Estimates, from a fitted model

Columns: ML-estimated thermal conductivity [W/(m K)]; ML-estimated elastic modulus [GPa]; ML-estimated formation enthalpy [eV/atom]
Co1 Fe1 Pd1 | 72 173 -0.10
Hf2 O7 Tm2 (Fd-3m) | 1.84 242 -3.9
Cd2Al (Fm-3m) | 74 53 0.02
Mn0.92Ni0.08As0.968 (P63/mmc) | 6.0 98 -0.31
Ba2 O16 Pt7 (R-3) | 5.6 133 -1.1
SrCa5O6 | 8.0 177 -3.3
Se4Mn3 (C2/m) | 1.47 54 -0.67
Lu2 S7 Si2 | 2.45 70 -1.5